Estimated by a model fitted to DFT

film of tetragonal Ni3P(100) on cubic LiI(100) | ML-estimated r²SCAN+rVV10 (remark: this method failed a lab check: work of separation) | work of separation: 0.99 J/m²
Ag(001) on a CrB-type TaB(111) substrate | ML-estimated r²SCAN+rVV10 (remark: this method has passed no lab check, and failed one on pairs that react) | work of separation: 2.71 J/m²
Fm-3m MgO(100) on I-42m Cu2ZnGeS4(001) | ML-estimated r²SCAN+rVV10 | work of separation: 0.51 J/m²
Fm-3m NdTe(100) on P42/mnm MgSb2O6(100) | ML-estimated r²SCAN+rVV10 (remark: this method failed a lab check: work of separation) | work of separation: 2.52 J/m²
I-42d MgSiAs2(101) on F-43m ScNiBi(100) | ML-estimated r²SCAN+rVV10 | work of separation: 1.59 J/m²
film of tetragonal BaNb4O6(001) on cubic TiC(100) | ML-estimated r²SCAN+rVV10 | work of separation: 2.81 J/m²
film of tetragonal Gd2BiO2(001) on monoclinic CoGe(100) | ML-estimated r²SCAN+rVV10 | work of separation: 2.62 J/m²
film of rhombohedral LaCuO3(11-20) on tetragonal CoPt(100) | ML-estimated r²SCAN+rVV10 | work of separation: 3.18 J/m²
film of cubic ZrC(100) on tetragonal TiAl(101) | ML-estimated r²SCAN+rVV10 | work of separation: 2.57 J/m²
film of hexagonal NbGe2(0001) on cubic YZn(100) | ML-estimated r²SCAN+rVV10 | work of separation: 2.97 J/m²
film of orthorhombic HfGe2(010) on tetragonal AuBr(001) | ML-estimated r²SCAN+rVV10 (remark: this method failed a lab check: work of separation) | work of separation: 0.75 J/m²
I4/mmm Pt2Si(100) on Pm-3m LaB6(111) | ML-estimated r²SCAN+rVV10 | work of separation: 2.09 J/m²